Estimates, from a fitted model

For each compound: ML-estimated energy of formation [eV/atom]; ML-estimated mean atomic volume [Å³]
ThGa13 | -0.20 18.8
U3Al | -0.15 21
U2Zn2P2O13 | -2.71 14.0
ThSiS4 | -1.56 24
PuS3 | -1.42 21
UHgAsO6 | -2.02 15.8
AlNpTi (Pnma) | -0.30 19.9
ThFe | -0.11 22